{"formula": "AgMgTlSe3", "sg": "Cm", "case": "Ag vacancy", "xc": "ML-r2SCAN+rVV10 with HSE06 band edges", "remark": "further charges may be stable", "(-1/0) CTL above the VBM [eV]": 0.09}
{"formula": "monoclinic CdSbP", "sg": "C2", "case": "C_{P}", "xc": "ML-r2SCAN+rVV10 with HSE06 band edges", "remark": "further charges may be stable", "(-1/0) CTL above the VBM [eV]": 0.01}
{"formula": "rhombohedral Sb8As12N30O5", "sg": "R3", "case": "Vac_{O}", "xc": "ML-HSE06", "remark": "further charges may be stable", "(-1/0) CTL above the VBM [eV]": 2.57}
{"formula": "Ba3(BO3)As", "sg": "P63/mmc", "case": "Ga on As's site", "xc": "ML-HSE06", "remark": "further charges may be stable", "(-1/0) CTL above the VBM [eV]": 1.49}
{"formula": "trigonal CaCu2GeSe4", "sg": "P3_121", "case": "N_{Se}", "xc": "ML-DD-RSH-CAM", "remark": "further charges may be stable", "(-1/0) CTL above the VBM [eV]": 0.76}
{"formula": "double perovskite Ca2ScNbO6", "case": "Co_{Nb}", "xc": "ML-HSE06", "remark": "further charges may be stable", "(-1/0) CTL above the VBM [eV]": 1.11}
{"formula": "hexagonal SrZrN2", "sg": "P6_3/mmc", "case": "P_{N}", "xc": "ML-HSE06", "remark": "further charges may be stable", "(-1/0) CTL above the VBM [eV]": 1.52}
{"formula": "Y2O3", "sg": "Ia-3", "case": "O vacancy", "xc": "ML-r2SCAN with HSE06 band edges", "remark": "further charges may be stable", "(-1/0) CTL above the VBM [eV]": 5.37}
{"formula": "triclinic NaPO3", "sg": "P-1", "case": "C_{O}", "xc": "ML-HSE06", "remark": "further charges may be stable", "(-1/0) CTL above the VBM [eV]": 3.70}
{"formula": "trigonal Si3N4", "sg": "P31c", "case": "B_{Si}", "xc": "ML-HSE06", "remark": "further charges may be stable", "(-1/0) CTL above the VBM [eV]": 0.88}
{"formula": "rhombohedral Al2AsP", "sg": "R3m", "case": "Mg_{Al}", "xc": "ML-HSE06", "remark": "further charges may be stable", "(-1/0) CTL above the VBM [eV]": 0.12}
{"formula": "rhombohedral CuAlO2", "sg": "R-3m", "case": "Cr_{Al}", "xc": "ML-DD-RSH-CAM", "remark": "further charges may be stable", "(-1/0) CTL above the VBM [eV]": 3.18}
{"formula": "monoclinic La4N2Se3", "sg": "C2/c", "case": "As_{Se}", "xc": "ML-HSE06", "remark": "further charges may be stable", "(-1/0) CTL above the VBM [eV]": 0.96}
{"formula": "tetragonal BeAl2Te4", "sg": "I-4", "case": "H_{i}", "xc": "ML-HSE06", "remark": "further charges may be stable", "(-1/0) CTL above the VBM [eV]": 1.09}
{"formula": "Bi6HfO8(PO4)2", "sg": "C2", "case": "Rh on Hf's site", "xc": "ML-r2SCAN with HSE06 band edges", "remark": "further charges may be stable", "(-1/0) CTL above the VBM [eV]": 1.65}
{"formula": "orthorhombic Cd4Te3S", "sg": "Pmm2", "case": "Ag_{Cd}", "xc": "ML-DD-RSH-CAM", "remark": "further charges may be stable", "(-1/0) CTL above the VBM [eV]": 0.27}
{"formula": "ZnTaO3F", "sg": "P-1", "case": "W on Ta's site", "xc": "ML-HSE06", "remark": "further charges may be stable", "(-1/0) CTL above the VBM [eV]": 4.93}
{"formula": "tetragonal LaZnPO", "sg": "P4/nmm", "case": "Mg_{La}", "xc": "ML-r2SCAN with HSE06 band edges", "remark": "further charges may be stable", "(-1/0) CTL above the VBM [eV]": 0.00}
{"formula": "trigonal CaMg2As2", "sg": "P-3m1", "case": "Li_{Mg}", "xc": "ML-r2SCAN with HSE06 band edges", "remark": "further charges may be stable", "(-1/0) CTL above the VBM [eV]": 0.03}
{"formula": "MgCd2S3", "sg": "Imm2", "case": "S on Cd's site", "xc": "ML-HSE06", "remark": "further charges may be stable", "(-1/0) CTL above the VBM [eV]": 1.95}
{"formula": "monoclinic ZrI2", "sg": "P2_1/m", "case": "Ge_{I}", "xc": "ML-HSE06", "remark": "further charges may be stable", "(-1/0) CTL above the VBM [eV]": 0.47}
{"formula": "cubic BaZrO3", "sg": "Pm-3m", "case": "Al_{Zr}", "xc": "ML-r2SCAN with HSE06 band edges", "remark": "further charges may be stable", "(-1/0) CTL above the VBM [eV]": 0.91}
{"formula": "KCa4(BO3)3", "sg": "Ama2", "case": "N on O's site", "xc": "ML-DD-RSH-CAM", "remark": "further charges may be stable", "(-1/0) CTL above the VBM [eV]": 4.05}
{"formula": "monoclinic AuGeAs", "sg": "C2", "case": "Vac_{Au}", "xc": "ML-HSE06", "remark": "further charges may be stable", "(-1/0) CTL above the VBM [eV]": 0.02}